## monoclinic AlCuSiB2 (Cm), (211) slab
ML-r2SCAN+rVV10 results
surface energy: 1.77 J/m²

## orthorhombic AlGa2S3 (Pnnm), (100) slab
ML-r2SCAN+rVV10 results
surface energy: 0.31 J/m²

## triclinic BaCaMo6W3S20 (P-1), (001) slab
ML-r2SCAN meta-GGA results
surface energy: 0.33 J/m²

## orthorhombic Mn2Mg8Pt3Al2Si (Pmmn), (111) slab
ML-r2SCAN meta-GGA results
surface energy: 1.21 J/m²

## monoclinic Sn2SO5 (P2_1/c), (100) slab
ML-r2SCAN+rVV10 results
surface energy: 0.26 J/m²

## monoclinic Hf2Ti2C3 (C2/c), (110) slab
ML-r2SCAN meta-GGA results
surface energy: 2.68 J/m²

## orthorhombic Ce3SnN (Cmcm), (131) slab
ML-r2SCAN meta-GGA results
surface energy: 0.93 J/m²

## Ti2SnC (P63/mmc), (10-12) surface
ML-r2SCAN meta-GGA results
surface energy: 1.86 J/m²